Sr$_{3}$Pb$_{2}$O$_{4}$Cl$_{2}$ in I4/mmm
functional: ML-HSE06 hybrid DFT
electronic permittivity: 4.0

ordered CaTe$_{0.8}$Se$_{0.2}$ in Immm
functional: ML-HSE06 hybrid DFT
electronic permittivity: 5.6

cesium lithium sulfate (CsLiSO$_{4}$) in Pnma
functional: ML-HSE06, on the structure from r2SCAN+U
electronic permittivity: 2.3

Rb$_{2}$HgGeSe$_{4}$ in Fdd2
functional: ML-HSE06 hybrid DFT
electronic permittivity: 4.8

HgBe4Te4Se in R3m
functional: ML-r2SCAN meta-GGA
electronic permittivity by r2SCAN: 7.7

SrMg5P4 in P-3m1
functional: ML-r2SCAN meta-GGA
electronic permittivity: 7.4

NiHf(BO$_{3}$)$_{2}$ in R-3
functional: ML-HSE06 hybrid DFT
electronic permittivity: 3.5

CdAl2O4 in Fd-3m
functional: ML-r2SCAN meta-GGA
electronic permittivity by r2SCAN: 3.5

LaBiO$_{2}$I$_{2}$ in P4mm
functional: ML-r2SCAN meta-GGA
electronic permittivity by r2SCAN: 6.0

Rb$_{2}$HfTe$_{3}$ in P6$_{3}$/mmc
functional: ML-r2SCAN meta-GGA
electronic permittivity by r2SCAN: 7.0

RbTl2NbO4 in Pm
functional: ML-HSE06 hybrid DFT
electronic permittivity: 3.9

AgPbLaS$_{3}$ in P2$_{1}$/c
functional: ML-HSE06, on the structure from r2SCAN+rVV10
electronic permittivity in HSE06: 7.9